1. BiHf8Zr7O32 in Cm: ML-DFT-r2SCAN conduction-band effective mass 3.9 m0
2. RbCsAgBr3 (rubidium cesium silver bromide) in P2_1/m, #11: ML-r2SCAN+rVV10 conduction-band effective mass 0.47 m0
3. Ti4O3N2 in Pmmm, #47, neutral O vacancy (VO), O-rich: ML-DFT-r2SCAN formation energy 5.21 eV
4. HfV2O6 (hafnium vanadium oxide) in C2/m, #12, (001) surface: ML-RPBE E_ads of CH3 (RPBE) 0.78 eV
5. Cr2Co9Tc3Ge10 (chromium cobalt technetium germanide) in R-3m, #166, (01-15) surface: ML-DFT-r2SCAN work function 4.61 eV
6. SrAcPH2 in Cmcm, #63: ML-DFT-r2SCAN hole mass 0.46 m0
7. amorphous Co74Fe14B12: ML-DFT-r2SCAN (remark: a learned potential made the glass) E_form 0.06 eV/atom
8. La2TeO6 in P212121, at 300 K: ML-DFT-r2SCAN phonon thermal conductivity of the isotopically pure crystal 2.98 W m-1 K-1
9. CrGaCoO4 (chromium gallium cobalt oxide) in P-4m2, #115, at 300 K: ML-r2SCAN+U phonon thermal conductivity of the isotopically pure crystal 32.3 W m-1 K-1
10. La(111)/Si-terminated 312 MAX-type Ti3SiC2(0001): ML-r2SCAN+rVV10 (remark: this method failed a lab check) ideal work of separation (W_sep) 3.19 J/m^2
11. crystalline Mo3Ni–a-Al2O3 interface: ML-DFT-r2SCAN (remark: a learned potential made the glass; this method failed a lab check) effective work function 4.28 eV
12. CsKI2 (cesium potassium iodide) in P4/nmm, #129: ML-DFT-HSE06 ε∞ 2.75
13. amorphous AlO1.054N0.297: ML-DFT-r2SCAN (remark: a learned potential made the glass) E_form -2.63 eV/atom
14. EuMnO3 (europium manganite) in Pnma, #62: ML-DFT-HSE06 estimated energy gap 0.00 eV
15. tetragonal Sn(100)/cubic BaSe(100) contact: ML-r2SCAN+rVV10 with HSE06 band edges (remark: this method failed a lab check) n-type SBH 0.97 eV
16. Hf4Nb2ZnGe3 in P3m1: ML-r2SCAN, from the Fermi surface average plasma frequency 2.62 eV
17. InxGa1−xP (x = 0.3125)/GaAs1−xPx (x = 0.75) heterojunction, coherently strained to (001)-oriented GaAs0.9375Sb0.0625: ML-HSE06+SOC (remark: this method failed a lab check) conduction band offset of GaAs0.25P0.75 with respect to In0.3125Ga0.6875P -0.12 eV
18. CaZrO3 (calcium zirconate) in Pnma, #62, Zr-site Nb (NbZr): ML-DD-RSH-CAM (remark: further charges may be stable) (0/+) defect level above the top of the valence band 5.06 eV
19. amorphous Si₀.₉₃Ca₀.₀₇O₀.₇₅N₀.₇₈: ML-r2SCAN with HSE06's shift (remark: a learned potential made the glass; this method failed a lab check) estimated optical band gap Eg from the Tauc plot 5.09 eV
20. InGaAlSb3 (indium gallium aluminum antimonide) in Imm2, #44, Sb-site O (OSb), in the growth that favours it most: ML-r2SCAN+rVV10 with HSE06 band edges (remark: further charges may be stable) formation energy ΔEf with the Fermi level at the center of the bandgap 2.92 eV
21. Ca3NiCu2 in Pnma: ML-DFT-r2SCAN enthalpy of formation -0.08 eV/atom
22. SrV2O6 (strontium metavanadate) in C2/m, #12: ML-DFT-r2SCAN hole mass 4.0 m0
23. Sc4Ti3MnN8 (scandium titanium manganese nitride) in R-3m, #166, (01-12) surface: ML-RPBE E_ads of CO (RPBE) -0.66 eV
24. Pd(111)/C(111) (diamond type): ML-r2SCAN+rVV10 with HSE06 band edges n-type SBH 3.90 eV